Neural-network predictions for known or invented materials (not first-principles results).

According to ML-DFT (r2SCAN), Na3Cd2PaS6 (P2_1/m) has a hole effective mass of 1.75 mₑ.
At the ML-r²SCAN+rVV10 level, BP12H14N5 (C2/m) shows a hole effective mass of 2.68 mₑ.
According to ML-r²SCAN+rVV10, (NH4)3Zr2(SO4)F9·2H2O (C2/m) has a hole effective mass of 17.6 mₑ.
According to ML-r²SCAN+U, K5Cu3O4 (Cmc2_1) has a hole effective mass of 15.6 mₑ.